Learned estimates of DFT results (not calculations)

| Compound | Space group | Method | Remark | Estimated band gap including spin-orbit coupling [eV] |
|---|---|---|---|---|
| Y15Zn2BSb8 | I4/mcm | ML-r²SCAN | - | 0.0 |
| NaTlSrF6 | P-1 | ML-r²SCAN | - | 4.1 |
| Li2SnBr4F2 | C2/m | ML-HSE | - | 3.1 |
| Na2BrCl | R3 | ML-HSE | - | 5.5 |
| Ca2H3Br | P-3m1 | ML-r²SCAN | - | 2.0 |
| Ho4Ag3In | P3m1 | ML-r²SCAN | 4f levels left out | 0.0 |
| B16H26NiO2S4 | P-1 | ML-HSE | - | 3.0 |
| La3AsTe2 | Immm | ML-r2SCAN+rVV10 | - | 0.0 |